ML-r2SCAN with hybrid band edges predicts that an amorphous Ti0.6P0.4O2.2/Ge gate stack (remark: a learned potential made the glass; this method failed a lab check) has an electron barrier of 1.62 eV.

ML-r2SCAN with hybrid band edges predicts that an amorphous Si2Ta2O9/InP gate stack (remark: a learned potential made the glass; this method failed a lab check) has an electron barrier of 2.35 eV.

ML-r2SCAN with hybrid band edges predicts that an amorphous Y0.7Er0.3O1.5/InGaAs2 gate stack (remark: a learned potential made the glass; this method failed a lab check; 4f levels left out) has an electron barrier of 2.53 eV.

ML-r2SCAN with hybrid band edges predicts that amorphous Sc0.8Nd0.2Po1.29N0.14 on 4H-SiC (remark: a learned potential made the glass; this method failed a lab check; 4f levels left out) has an electron barrier of 0.23 eV.

ML-r2SCAN with hybrid band edges predicts that an amorphous Ta0.6Nd0.4O1.8N0.2/Si gate stack (remark: a learned potential made the glass; this method failed a lab check; 4f levels left out) has an electron barrier of 1.05 eV.

ML-r2SCAN with hybrid band edges predicts that an amorphous Al0.9P0.1O1.16N0.29/monolayer WS2 gate stack (remark: a learned potential made the glass; this method failed a lab check) has an electron barrier of 1.75 eV.

ML-r2SCAN with hybrid band edges gives an amorphous Ga0.6Nd0.4O1.29N0.14/4H-SiC gate stack (remark: a learned potential made the glass; this method failed a lab check; 4f levels left out) an electron barrier of -0.28 eV.

ML-r2SCAN with hybrid band edges predicts that amorphous B0.9Al0.1O1.5 on 3C-SiC (remark: a learned potential made the glass; this method failed a lab check) has an electron barrier of 4.06 eV.